{"compound": "cubic Mo3Co", "space_group": "Pm-3m", "system": "Co_Mo–Mo_Co double antisite, charge: 0", "method": "ML-r2SCAN", "energy to exchange two nearby atoms [eV]": 0.93}
{"compound": "Ge3NiAl2S", "space_group": "Fd-3m", "system": "Al and Ni on each other's sites, charge: 0", "method": "ML-r2SCAN", "energy to exchange two nearby atoms [eV]": 2.06}
{"compound": "orthorhombic Mo2SrO7", "space_group": "Ama2", "system": "Mo_Sr–Sr_Mo double antisite, charge: 0", "method": "ML-r2SCAN", "energy to exchange two nearby atoms [eV]": 5.62}
{"compound": "orthorhombic Sc4CO4", "space_group": "Cmc21", "system": "C_O–O_C double antisite, charge: 0", "method": "ML-r2SCAN", "energy to exchange two nearby atoms [eV]": 1.93}